Estimates, from a fitted model

For each compound: ML-estimated band gap [eV]; ML-estimated enthalpy of formation ΔH_f [eV/atom]
Sr$_{3}$Ge$_{2}$O$_{7}$ is 4.79 -2.76
NdTl$_{0.9}$Cu$_{0.1}$Ag$_{2}$S$_{3}$ is 1.62 -0.96
V$_{6}$H$_{9}$S$_{4}$Cl is 1.61 -0.60
Cu$_{0.224}$Ag$_{0.096}$Bi$_{2}$Te$_{3}$ is 0.27 -0.19
Cs2AgBiBr5.94I0.06 is 2.15 -1.26
BaCoNO (Cmcm) is 0.66 -1.32
Mg$_{0.0002}$Co$_{0.0098}$Sn$_{0.96}$Mo$_{0.03}$O$_{2}$ is 3.72 -1.98
In0.31Ga0.69As is 1.02 -0.37
CaAgB$_{3}$Pd$_{3}$S$_{12}$ is 1.61 -0.57
BaGeTeO$_{6}$ is 4.51 -2.06
BaSm$_{2}$O$_{4}$ (Pnma) is 4.76 -3.56
Mg$_{1.8}$Ca$_{0.2}$SiTe$_{4}$ is 1.53 -0.71
Na$_{2}$V$_{3}$O$_{8}$ is 0.73 -2.43
Ag$_{2}$Te$_{0.92}$S$_{0.08}$ is 0.26 -0.11
Ba$_{3}$Bi$_{4}$Se$_{9}$ is 0.66 -1.07
RbAgSnSe$_{3}$ is 1.59 -0.66
BaSI$_{4}$O$_{12}$ is 3.82 -1.05
BiS3Tl is 1.06 -0.29
Mn0.07Zn0.93SiN2 is 4.09 -1.01
CsInSi$_{2}$Se$_{6}$ is 2.39 -0.82
Cu$_{0.85}$Ba$_{0.15}$MoO$_{4}$ is 2.23 -1.75
Sr$_{1.88}$Ba$_{0.12}$TmInTe$_{5}$ is 1.38 -1.39
Ba$_{3}$Ho$_{2}$P$_{4}$Se$_{0.2}$S$_{15.8}$ is 3.19 -1.38
CaFe3HGe2O9 is 2.43 -1.97